README: all listed values are machine-learned estimates of what the stated method would give and should not be cited as calculations or measurements. Some random noise has been added.

System: germanium containing interstitial Cr attached to a vacancy with three Bi on neighbouring lattice sites (remark: all defects neutral); functional: estimated HSE06; incremental interstitial binding energy: about 0.75 eV.
Density functional theory with estimated HSE06 puts the association energy (energy released on pairing, with all species neutral) for substitutional Nb on the Si site and the Ta interstitial in adjacent positions in the SiGe, ordered as zinc blende (the real alloy is random) lattice at 1.7 eV.
According to estimated HSE06, the total binding energy (fully separated minus clustered, neutral charge states throughout) for the As2P2V cluster in Ge equals 5.7 eV.
With exchange and correlation described by estimated HSE06, the incremental binding energy (separate cluster and interstitial minus the combined complex, all neutral) for Mo at an interstitial site added to a dopant-vacancy complex of composition B2V in Si (Fd-3m) is 3.9 eV.
In the case of a single Te3V defect in Ge (Fd-3m) with the W interstitial attached, the neutral-interstitial binding energy from estimated HSE06 is about 1.8 eV.
Method: estimated HSE06; property: pair binding strength (energy by which the neutral pair lies below its separate neutral constituents); structure: Bi at a site normally held by Ge directly beside an extra Co atom between lattice sites in germanium; value: 0.7 eV.
Checked the estimated HSE06 interstitial binding energy (relative to the existing neutral cluster and a distant neutral interstitial, positive if bound) for the Zn_i defect attached to a vacancy decorated with one Ga on adjacent substitutional sites in germanium and got about 4.33 eV.
When a single B interstitial trapped by a vacancy decorated with four B on adjacent substitutional sites in Si (Fd-3m) is treated with estimated HSE06, the trap binding energy (last interstitial only, all species neutral, positive if trapped) is 4.06 eV.
The entry for one Sc atom in an interstitial position added to a vacancy decorated with two In on adjacent substitutional sites in silicon (remark: all defects neutral) records the estimated HSE06 stepwise interstitial binding energy as about 2.0 eV.
According to estimated HSE06, the total binding energy (neutral cluster relative to all its separate neutral parts, positive if bound) for a complex of one vacancy and one Ge and two Al on adjoining lattice sites in silicon equals about 2.7 eV.
The short answer is that the estimated HSE06 association energy (energy released on pairing, with all species neutral) for Na at an interstitial site and an interstitial Pt atom side by side in germanium is 1.61 eV.
The value we adopt for the estimated HSE06 pair binding energy of the nearest-neighbour configuration of Na at an interstitial site and one Pd atom in an interstitial position in SiGe (F-43m) (remark: all defects neutral) is 1.1 eV.
The estimated HSE06 total binding energy (neutral cluster relative to all its separate neutral parts, positive if bound) for a vacancy decorated with two N and two Mg on adjacent substitutional sites in silicon is 7.24 eV.
According to estimated HSE06, the attachment energy (one extra neutral interstitial joining a neutral cluster, positive if bound) for interstitial Mn attached to a vacancy decorated with one B on adjacent substitutional sites in germanium equals 4.07 eV.
Estimated HSE06 puts the binding energy (neutral pair relative to its separate neutral parts, positive if bound) for substitutional Ag and Na at an interstitial site in adjacent positions in the silicon lattice at 1.22 eV.
Density functional theory with estimated HSE06 puts the neutral-pair binding energy (positive when the pair is more stable than its separate neutral parts) for the first-neighbour pair formed by P substituting for Si and substitutional vanadium on the Si site in SiGe (F-43m) at about 0.67 eV.
For Al at an interstitial site attached to the Sn2V cluster in Si (Fd-3m), estimated HSE06 gives the trapping energy (energy released when the neutral cluster binds one more neutral interstitial) as 4.27 eV.
Based on estimated HSE06, the binding energy (drop in energy from two distant neutral defects to one neutral pair) for Ru substituting for Ge as a nearest neighbour of substitutional F on the Ge site in germanium is estimated at about 1.5 eV.
